Estimates for ideal, clean interfaces

- Hf5Te4 (110) on top of monoclinic bismuth vanadate (010): ML-r2SCAN+rVV10 (remark: this method failed a lab check: work of separation) separation work 1.35 J/m²
- Fd-3m SrPd2(111) on Pn-3m SiC2N4(111): ML-r2SCAN+rVV10 (remark: this method failed a lab check: work of separation) separation work 1.54 J/m²
- KGa3 (112) on top of zinc gallate (100): ML-r2SCAN+rVV10 separation work 1.52 J/m²
- tantalum carbide (100) on top of titanium disilicide (010) (Cmcm): ML-r2SCAN+rVV10 separation work 2.67 J/m²
- vanadium aluminum carbide (0001) on top of Pt3Si (10-1): ML-r2SCAN+rVV10 separation work 4.71 J/m²
- lithium (110) on top of trinickel silicide (100): ML-r2SCAN+rVV10 separation work 2.55 J/m²
- lanthanum dihydride (111) on top of gadolinium orthogallate (110): ML-r2SCAN+rVV10 (remark: this method failed a lab check: work of separation) separation work 1.44 J/m²
- aluminum (111) on top of nickel (110): ML-r2SCAN+rVV10 separation work 4.62 J/m²
- vanadium (110) in contact with aluminum nitride (11−20): ML-r2SCAN+rVV10 (remark: this method failed its lab check) ideal work of separation (W_sep) 2.96 J/m²
- P4/nmm TaMoN(001) on Fm-3m LiBr(100): ML-r2SCAN+rVV10 (remark: this method failed a lab check: work of separation) separation work 0.53 J/m²
- tantalum nitride (11-20) (P-62m) on top of InGaAs2 (001) [zincblende (100)]: ML-r2SCAN+rVV10 (remark: this method failed a lab check: work of separation) separation work 0.86 J/m²
- chromium tetraboride (100) on top of Si3Ge (210) [diamond structure (310)]: ML-r2SCAN+rVV10 (remark: this method failed a lab check: work of separation) separation work 3.74 J/m²